Calculated results with some random noise added

At the approximate HSE06 level, an interstitial O atom paired with O at an interstitial site at nearest-neighbour distance in polar orthorhombic HfO2 (remark: O_i–O_i(-4) may not be converged) shows a ε(-2/-4) referenced to the valence band edge of 2.66 eV.

At the approximate HSE06 level, Ga on Sn's site in rutile SnO2 [P42/mnm] shows a transition level for +1/0 relative to the VBM of 0.22 eV.

According to approximate HSE06, Al on the Si sublattice as a nearest neighbour of N at a site normally held by O in α-quartz SiO2 has a ε(+1/0) referenced to the valence band edge of 1.81 eV.

At the approximate HSE06 level, a nearest-neighbor pair of a Li atom at an interstitial site and C at an O site in β-Ga2O3 (remark: the host may rearrange around C_O–Li_i(+3)) shows a ε(+3/+1) referenced to the valence band edge of 1.56 eV.

At the approximate HSE06 level, Zr on the In site beside N substituting for O in bixbyite In2O3 (remark: N_O–Zr_In(+3) has rearranged away from the named sites) shows a E(+3/+2) − E_VBM of 1.31 eV.

At the approximate HSE06 level, a complex of O replacing an As atom and a V_Al vacancy in zinc-blende AlAs shows a transition level for 0/-1 relative to the VBM of 0.94 eV.

At the approximate HSE06 level, a single Nb atom replacing Zr with Sr occupying one Zr site as its nearest neighbour in monoclinic ZrO2 [P21/c] (remark: the host may rearrange around Nb_Zr–Sr_Zr(+1)) shows a ε(+1/-1) referenced to the valence band edge of 0.72 eV.

According to approximate HSE06, one Si atom in place of a host Ge atom and a single S atom replacing Ge on neighbouring sites in germanium has a ε(+2/+1) − E_V of 0.1 eV.

At the approximate HSE06 level, the first-neighbour pair formed by a vacancy left by a missing P atom and Si at a site normally held by Ga in zinc-blende GaP (remark: Si_Ga–v_P can rearrange into a lower defect) shows a +2/0 level, VBM-referenced of 0.6 eV.

According to approximate HSE06, Hf substituting for Al in wurtzite AlN has a thermodynamic +1/0 level above the valence band of 4.71 eV.

At the approximate HSE06 level, the Ca_Al-V_Al complex in alpha-Al2O3 [R-3c] (remark: Ca_Al–v_Al(+2) can rearrange into a lower defect; the host may rearrange around Ca_Al–v_Al(+2); Ca_Al–v_Al(+1) can rearrange into a lower defect; a lower state of Ca_Al–v_Al(+1) may be missing; Ca_Al–v_Al can rearrange into a lower defect) shows a transition level above valence band (+2/+1) of 0.11 eV.

At the approximate HSE06 level, the H interstitial immediately neighbouring the Al monovacancy in rhombohedral perovskite LaAlO3 (remark: at or just beyond a band edge in HSE06) shows a transition level above valence band (-2/-4) of 6.1 eV.

At the approximate HSE06 level, a phosphorus atom occupying a silicon site paired with substitutional yttrium on the hafnium sublattice in zircon-type HfSiO4 shows a transition level for 0/-2 relative to the VBM of 5.42 eV.

According to approximate HSE06, As at a Te site paired with P at a Te site in zinc-blende CdTe (remark: a lower state of As_Te–P_Te(+1) may be missing) has a transition level above valence band (+2/+1) of 0.31 eV.

At the approximate HSE06 level, N at a S site paired with N substituting for S in bulk 2H-WS2 (remark: N_S–N_S(-1) has its parts in two layers) shows a 0/-1 charge-state transition energy above the VBM of 0.63 eV.

According to approximate HSE06, Al on Si's site next to In on Si's site in silicon has a (-1/-2) level measured from the valence band maximum of 0.47 eV.

According to approximate HSE06, a complex of F at an O site and a missing Si atom in Si2N2O [Cmc21] (remark: F_O–v_Si(-3) may not be converged) has a ε(-2/-3) referenced to the valence band edge of 3.51 eV.

According to approximate HSE06, the F_O-V_O pair in alpha-quartz GeO2 [P3121] (remark: F_O–v_O(+3) may not be converged) has a transition level above valence band (+3/+1) of 2.14 eV.

According to approximate HSE06, P on Si's site next to P on Si's site in beta-Si3N4 [P63/m] (remark: some electrons of P_Si–P_Si(-4) may be the host's own; P_Si–P_Si(-4) may not be converged; P_Si–P_Si(-6) may not be converged; some electrons of P_Si–P_Si(-6) may be the host's own) has a -4/-6 thermodynamic level (from VBM) of 5.76 eV.

According to approximate HSE06, Sn on In's site next to W on In's site in InGaZnO4 [P2/m] (an ordered alloy) (remark: at or just beyond a band edge in HSE06) has a (+2/+1) level measured from the valence band maximum of 2.7 eV.

According to approximate HSE06, a missing F atom in fluorite CaF2 has a thermodynamic charge transition level (+1/0) from the valence band of 6.73 eV.

At the approximate HSE06 level, a nearest-neighbor pair of a Mg atom occupying a B site and a Mg atom occupying a B site in hexagonal BN (remark: Mg_B–Mg_B can rearrange into a lower defect) shows a E(0/-2) − E_VBM of 2.98 eV.

According to approximate HSE06, an extra C atom between lattice sites next to the Ge-on-Si substitution in 4H-SiC [P63mc] has a transition level above valence band (+1/0) of 1.14 eV.

According to approximate HSE06, La on Zr's site next to La on Zr's site in HfZrO4 [Pc] (an ordered alloy) (remark: La_Zr–La_Zr(0) has rearranged away from the named sites; the host may rearrange around La_Zr–La_Zr(0)) has a transition level for 0/-2 relative to the VBM of 1.41 eV.

At the approximate HSE06 level, B on Ga's site next to Ca on Ga's site in wurtzite GaN shows a 0/-1 level, VBM-referenced of 1.04 eV.

According to approximate HSE06, Ti on Mg's site in rock-salt MgO has a ε(+2/+1) above the valence band maximum of 2.59 eV.

At the approximate HSE06 level, Cl in place of one S atom beside Cl replacing a S atom in 2H-MoS2 [P63/mmc] (remark: Cl_S–Cl_S(+2) has its parts in two layers) shows a ε(+2/+1) − E_V of 0.67 eV.

At the approximate HSE06 level, interstitial H in bixbyite Y2O3 shows a (+1/-1) level measured from the valence band maximum of 3.96 eV.

At the approximate HSE06 level, the F_O-V_O pair in wurtzite BeO [P63mc] (remark: F_O–v_O(-2) has rearranged away from the named sites) shows a ε(-1/-2) referenced to the valence band edge of 8.47 eV.

According to approximate HSE06, the Be_B-H_i complex in cubic BAs [F-43m] has a thermodynamic 0/-2 level above the valence band of 1.36 eV.

At the approximate HSE06 level, an As_In substitution in cubic InP [F-43m] shows a transition level for +2/+1 relative to the VBM of 0.47 eV.

According to approximate HSE06, the Ge_C-Mg_C pair in C [Fd-3m] has a transition level above valence band (-1/-2) of 4.87 eV.